| Formula | Space group | Functional | Pugh's ratio B/G |
|---|---|---|---|
| As<sub>2</sub>Bi<sub>3</sub>Ni<sub>3</sub>Sb<sub>9</sub>Sc | P-6, no. 174 | ML-DFT-r2SCAN | 2.3 |
| Mg4Al2InGa | P-6m2 | ML-DFT-r2SCAN | 2.2 |